Estimated by a model fitted to DFT

Cd(0001)–Al2SiO5(001) (andalusite type) interface by estimated r2SCAN+rVV10 (remark: this method failed a lab check: a work of adhesion's change between two substrates) → work of separation 0.5 J/m²
V(100)/AuSn4(110) interface by estimated r2SCAN+rVV10 → work of separation 3.1 J/m²
Ba(110) on C(001) (diamond structure) by estimated r2SCAN+rVV10 (remark: this method failed its lab check) → work of separation 2.1 J/m²
NbRu(101)/trigonal La2O3(01-11) interface by estimated r2SCAN+rVV10 (remark: this method failed a lab check: work of separation) → work of separation 1.9 J/m²